A (010) slab of TaW3B4 in Pmm2 was studied in ML-PBEsol, where its surface formation energy equals 3.20 J/m2. Within ML-HSE06, P on the O site in KAg2As3O9 in P-1 (remark: further charges may be stable) is found to have an acceptor level (0/-) above Ev of 1.65 eV. Within ML-r2SCAN, Ta4Sn in Fmmm is found to have a formation energy per atom of 0.00 eV atom⁻¹. Within ML-r²SCAN with hybrid band edges, the amorphous Hf0.9P0.1O2.05/Ge heterojunction (remark: a learned potential made the glass; this method failed a lab check) is found to have an Ec(Hf0.9P0.1O2.05) - Ec(Ge) of 2.89 eV. A (110) slab of SrYSc3O7 in Cmm2 was studied in ML-r²SCAN+rVV10, where its surface formation energy equals 1.41 J/m2. AuGa2 on InAlP2(001) was studied in ML-r²SCAN with HSE06 band edges (remark: this method failed a lab check), where its n-type barrier height equals 1.26 eV. amorphous Ge59Sn14S12Se15 was studied in ML-r²SCAN+rVV10 (remark: a learned potential made the glass), where its density (d) equals 5.08 g/cc. amorphous La50Si29Ti21 oxide was studied in ML-r²SCAN+rVV10 (remark: a learned potential made the glass), where its Young's modulus (Y) equals 83 GPa.